Estimates, from a fitted model

# ML-estimated band gap [eV]; ML-estimated highest Γ-point phonon frequency [cm⁻¹]; ML-estimated formation enthalpy [eV atom⁻¹]; ML-estimated volume per atom [Å³/atom]
tetragonal BaCu0.97Ni0.03SF (P4/nmm, #129) is 3.01 314 -2.27 19.10
monoclinic KGeBi0.94Ti0.06S4 (P21/c, #14) is 1.89 438 -0.71 26.4
Bi2I0.99F0.01BrO2 is 1.84 479 -1.10 22.7
ZrSeO is 2.30 537 -2.68 16.79
Tl0.98Rb0.02CuHfSe3 is 0.91 217 -0.94 23.7
La1.43Te0.57O2.28N0.66 is 2.08 805 -2.73 17.41
Na4TiAg2O5 is 2.63 686 -1.78 14.65
I222 BaAg2SiO4 is 2.66 864 -2.08 14.93
SrFe2S3 is 0.21 398 -1.17 20.5
Li2Sb4Te7 is 0.39 200 -0.36 29.7
Sc20W12Cl4O63 is 3.83 895 -3.06 13.14
Ba2GaNb0.96Ta0.04O6 is 3.69 781 -3.02 13.11
In0.92Ag0.08NbO4 is 4.05 843 -2.47 12.21
Al1.2Fe0.8O3 is 2.49 795 -2.74 9.70
cubic K0.06Li0.94MgBi (F-43m, #216) is 0.32 285 -0.52 26.2
Ba2Fe0.7Co0.3WO6 is 1.87 814 -2.66 13.41
Pr4S3Br3N is 3.02 458 -2.26 25.4
CaSe0.8S0.2 is 3.94 239 -2.34 25.4
MnP0.97Zr0.03Se3 is 2.29 504 -0.52 23.7
Hg4Cd0.85Zn0.15GaInTe8 is 0.75 209 -0.30 32.4
SrNd2BeO5 is 5.27 777 -3.48 12.89
SmN(PO4)2 is 4.34 1451 -2.37 13.52
LiHoSiS4 is 3.51 555 -1.58 20.9
CrSe3Si is 1.13 563 -0.63 22.0
Sr2CuSeO6 is 2.61 808 -2.01 12.66
orthorhombic Ba0.4Pb0.6F2 (Pnma, #62) is 5.20 381 -3.04 17.11
CsYGeS4 is 3.26 438 -1.51 27.4
CdS0.16Te0.84 is 1.44 263 -0.54 31.9
SrNa2Ta2O7 is 3.85 854 -2.97 13.15
Ni0.3Sr0.7O is 2.27 603 -2.49 14.67
K4PbBr6 is 3.85 146 -1.68 35.0
LaAlS3 is 2.93 449 -1.94 21.0